Estimates from a network trained on simulations for materials that may not exist.

[ML-r²SCAN] Ca3BeCu8Si4Te16 (space group Pc): electronic part of the relative permittivity (ε_el) = 9.4
[ML-HSE06, on the structure from r²SCAN+U] CoSnNb2O8 (space group P-421m): electronic part of the relative permittivity (ε_el) = 5.00